Machine-learning estimates, not calculations

At the ML-HSE06 level, the silicon-carbon pair (Si$_\text{O}$–C$_\text{O}$) in A-lanthanum(III) oxide shows a binding energy of the complex for neutral pair from neutral constituents (energy cost of separating the pair) of 2.89 eV. At the estimated HSE06 level, the zinc-scandium pair (Zn$_\text{i}$–Sc$_\text{Zn}$) in wurtzite zinc(II) oxide [No. 186] shows a binding energy of the complex for Sc$_\text{Zn}^{+}$ + Zn$_\text{i}^{2+}$ + 2 e⁻ -> (Sc$_\text{Zn}$–Zn$_\text{i}$)$^{+}$ (energy cost of separating the pair) of -0.26 eV. According to ML-HSE06, the gallium-gallium pair (Ga$_\text{P}$–Ga$_\text{P}$) in ZB indium(III) phosphide has a binding energy of the complex for neutral pair from neutral constituents (energy cost of separating the pair) of 0.85 eV. According to ML-HSE06, the barium-aluminum pair (Ba$_\text{Zr}$–Al$_\text{Zr}$) in m-zirconium oxide has a binding energy of the complex for Al$_\text{Zr}^{-}$ + Ba$_\text{Zr}^{2-}$ -> (Al$_\text{Zr}$–Ba$_\text{Zr}$)$^{3-}$ (energy cost of separating the pair) of 0.57 eV. At the ML-HSE06 level, the sodium-fluorine pair (Na$_\text{i}$–F$_\text{O}$) in monoclinic hafnium dioxide shows a binding energy of the complex for neutral pair from neutral constituents (energy cost of separating the pair) of 0.7 eV. At the estimated HSE06 level, F on N's site next to Sn on Ga's site in wurtzite GaN [P63mc] shows a binding energy of the complex for F$_\text{N}^{2+}$ + Sn$_\text{Ga}^{+}$ -> (F$_\text{N}$–Sn$_\text{Ga}$)$^{3+}$ (energy cost of separating the pair) of -1.38 eV. At the ML-predicted HSE06 level, the silicon-calcium pair (Si$_\text{Ge}$–Ca$_\text{Ge}$) in alpha-quartz germanium oxide (remark: shallow levels aren't counted) shows a trap level E$_{t}$ − E$_{v}$ (0/-) of 2.32 eV. According to surrogate r2SCAN, interstitial rhenium (Re$_\text{i}$) diffusion in corundum aluminium oxide [No. 167] (q=+1) has a migration barrier of 3.61 eV. According to surrogate HSE06, the sodium-selenium pair (Na$_\text{i}$–Se$_\text{O}$) in monoclinic gallia has a binding energy of the complex for Se$_\text{O}^{0}$ + Na$_\text{i}^{+}$ -> (Se$_\text{O}$–Na$_\text{i}$)$^{+}$ (energy cost of separating the pair) of 0.08 eV. According to ML-HSE06, the chromium-titanium pair (Cr$_\text{i}$–Ti$_\text{Si}$) in c-elemental silicon has a binding energy of the complex for Ti$_\text{Si}^{0}$ + Cr$_\text{i}^{+}$ -> (Ti$_\text{Si}$–Cr$_\text{i}$)$^{+}$ (energy cost of separating the pair) of 0.34 eV. At the ML-estimated r2SCAN level, B migration by the interstitial mechanism in Y2O3 [Ia-3] (bixbyite, charge -1) shows a migration barrier of 1.78 eV. At the ML-estimated r2SCAN level, interstitial titanium (Ti$_\text{i}$) diffusion in bixbyite indium sesquioxide [No. 206] (q=+3) shows a migration barrier of 1.42 eV. According to estimated HSE06, the oxygen-zinc pair (O$_\text{i}$–Zn$_\text{Ge}$) in diamond-cubic germanium [No. 227] has a binding energy of the complex for Fermi level in the middle of the gap (energy cost of separating the pair) of 0.03 eV. At the ML-predicted HSE06 level, the tungsten-selenium pair (W$_\text{Ca}$–Se$_\text{F}$) in CaF$_{2}$ (calcium difluoride) [No. 225] (remark: shallow levels aren't counted) shows a trap depth E$_{c}$ − E$_{t}$ (+/0) of 3.38 eV. According to ML-estimated HSE06, the phosphorus-indium pair (P$_\text{Ti}$–In$_\text{Ti}$) in rutile titania [No. 136] has a binding energy of the complex for In$_\text{Ti}^{-}$ + P$_\text{Ti}^{-}$ -> (In$_\text{Ti}$–P$_\text{Ti}$)$^{2-}$ (energy cost of separating the pair) of 0.08 eV. According to estimated HSE06, the titanium-lanthanum pair (Ti$_\text{W}$–La$_\text{W}$) in 2H-tungsten disulphide (remark: shallow levels aren't counted) has a trap level E$_{t}$ − E$_{v}$ (-/2-) of 1.11 eV. According to ML-predicted HSE06, diffusion of the C$_\text{Mg}$-V$_\text{Mg}$ complex in rock salt magnesia [No. 225] (q=-2) has a migration barrier of 2.45 eV. According to ML-HSE06, the hydrogen-beryllium pair (H$_\text{i}$–Be$_\text{In}$) in InGaZnO$_{4}$ (indium gallium zinc oxide) [No. 10] (an ordered alloy) has a binding energy of the complex for neutral pair from neutral constituents (energy cost of separating the pair) of 3.31 eV. At the estimated HSE06 level, diffusion of the As$_\text{Te}$-V$_\text{Te}$ complex in zinc blende ZnTe [No. 216] (q=0) shows a migration barrier of 1.76 eV. At the surrogate HSE06 level, the vacancy-magnesium pair (V$_\text{Sc}$–Mg$_\text{Sc}$) in cubic scandium(III) oxide [No. 206] (remark: shallow levels aren't counted) shows a trap level E$_{t}$ − E$_{v}$ (0/-) of 1.48 eV. According to ML-HSE06, the potassium-vacancy pair (K$_\text{i}$–V$_\text{O}$) in alpha-quartz silicon dioxide (remark: shallow levels aren't counted) has a trap level E$_{t}$ − E$_{v}$ (+/0) of 6.05 eV. At the ML-estimated HSE06 level, Ti migration by the interstitial mechanism in AlN [P63mc] (wurtzite, charge +1) shows a migration barrier of 2.12 eV. At the surrogate HSE06 level, the cobalt-manganese pair (Co$_\text{i}$–Mn$_\text{Hf}$) in HfZrO$_{4}$ (hafnium zirconate) [No. 7] (an ordered alloy) shows a binding energy of the complex for Mn$_\text{Hf}^{2-}$ + Co$_\text{i}^{0}$ -> (Mn$_\text{Hf}$–Co$_\text{i}$)$^{2-}$ (energy cost of separating the pair) of 0.82 eV. At the estimated r2SCAN level, diffusion of the Be$_\text{Zn}$-V$_\text{Zn}$ complex in zinc blende ZnS [No. 216] (q=-2) shows a migration barrier of 1.53 eV.